Read every value below as a machine-learned estimate of what the stated method would give, not as a calculation or measurement. Some random noise has been added.

Density functional theory with estimated HSE06 puts the binding energy (separated minus paired, all defects neutral) for an extra Cu atom between lattice sites and the W-on-In substitution on neighbouring sites in bixbyite In2O3 at -0.7 eV.
For N occupying one Se site adjacent to Sb occupying one Se site in zinc-blende ZnSe, the binding energy (drop in energy from two distant neutral defects to one neutral pair) expected from estimated HSE06 is 1.0 eV.
The entry for the 1NN complex of the Y_Si substitutional defect with P at a site normally held by Si in β-Si3N4 records the estimated HSE06 binding energy (neutral pair relative to its separate neutral parts, positive if bound) as 4.8 eV.
In estimated HSE06, the pair dissociation energy (energy needed to split the neutral pair into isolated neutral defects) associated with a vacancy left by a missing Ga atom in InGaAs2 after capturing the N_i defect is 2.0 eV.
Evaluating the binding energy (drop in energy from two distant neutral defects to one neutral pair) for the O monovacancy with a vacancy on the O sublattice as its nearest neighbour in wurtzite BeO with estimated HSE06 gives about -1.4 eV.
Applied to the 1NN complex of one Se atom in place of a host O atom with interstitial S in MgO (Fm-3m) (remark: all defects neutral), estimated HSE06 gives the pairwise binding energy as 0.8 eV.
The estimated HSE06 value of the neutral-state binding energy for SnO (P4/nmm) with one Na atom in an interstitial position sitting right next to an extra Mn atom between lattice sites is -0.2 eV.
Estimated HSE06 puts the defect-pair binding energy for a pair of adjacent defects in ZrO2 comprising an extra Ni atom between lattice sites and Ni at a site normally held by Zr (remark: all defects neutral) at about 5.22 eV.
Checked the estimated HSE06 defect-pair binding energy for the Bi-on-Ga substitution immediately neighbouring the As_N substitutional defect in GaN (P63mc) (remark: all defects neutral) and got about 0.96 eV.
Our estimated HSE06 estimate of the pairing energy (isolated neutral defects minus neutral pair, positive if bound) for the nearest-neighbour pair of Be on the Zn sublattice and interstitial Li in ZnSe (F-43m) is 0.8 eV.
Our estimated HSE06 estimate of the binding energy (neutral pair relative to its separate neutral parts, positive if bound) for bulk 2H-MoS2 with interstitial C sitting right next to an interstitial Au atom is -0.5 eV.
What does estimated HSE06 give for the defect binding energy (pair and separate parts all uncharged, positive means bound) of zinc-blende ZnTe containing C on the Zn sublattice and the Ca_Zn substitutional defect as nearest neighbours? 0.4 eV.
Q: What is the estimated HSE06 binding energy (neutral pair relative to its separate neutral parts, positive if bound) for the 1NN complex of Ta at an interstitial site with Se on the O sublattice in rutile SnO2? A: about 0.3 eV.
Within estimated HSE06, the defect-defect binding energy for Sb on the O sublattice with a single Ta atom replacing Sn as its nearest neighbour in SnO2 (remark: all defects neutral) comes to 0.0 eV.
Property: defect binding energy (pair and separate parts all uncharged, positive means bound); system: O at an interstitial site with the Al interstitial as its nearest neighbour in CeO2; estimated HSE06 value: 2.53 eV.
For Ga2O3 (C2/m) containing an extra Al atom between lattice sites and N substituting for O as nearest neighbours, we find the estimated HSE06 pair stabilization energy (energy saved by combining two neutral defects into a neutral complex) to be about 3.8 eV.
